Zr3Os3BP2 in P-62m was studied in ML-r²SCAN, where its predicted band gap E_g equals 0.0 eV. the PdSi (011) (MnP structure)–Cu (001) interface was studied in ML-r²SCAN+rVV10 (remark: this method failed a lab check), where its work of separation (WoS) equals 2.9 J m⁻². Co6HgO18Pb2Sr9 in P1, No. 1 was studied in ML-r²SCAN+U, where its predicted band gap E_g equals 1.2 eV. CaCrFMgO4 in C2/c, No. 15 was studied in ML-r²SCAN+U+rVV10, where its effective mass of electrons equals 6 m_e.